Predictions of a model fitted to DFT.

* interface of La₀.₅Y₀.₅GaO₃ with Ba₀.₅Sr₀.₅GeO₃ on a (001) CaTiO₃ substrate: an ML model of a dielectric-dependent hybrid + spin-orbit coupling (remark: this method failed a lab check) conduction band offset Ec(second layer) − Ec(first layer) -3.9 eV
* interface of BaZrO₃ with SrZr₀.₇₅Sn₀.₂₅O₃ on a (001) PbZr₀.₂₅Sn₀.₇₅O₃ substrate: an ML model of a dielectric-dependent hybrid + spin-orbit coupling (remark: this method failed a lab check) conduction band offset Ec(second layer) − Ec(first layer) 0.8 eV
* interface of CaHf₀.₂₅Ti₀.₇₅O₃ with CaSnO₃ on a (001) SrTiO₃ substrate: an ML model of a dielectric-dependent hybrid + spin-orbit coupling (remark: this method failed a lab check) conduction band offset Ec(second layer) − Ec(first layer) 0.4 eV
* interface of BaZrO₃ with Sr₀.₅Pb₀.₅HfO₃ on a (001) Ba₀.₅Pb₀.₅HfO₃ substrate: an ML model of a dielectric-dependent hybrid + spin-orbit coupling (remark: this method failed a lab check) conduction band offset Ec(second layer) − Ec(first layer) 0.1 eV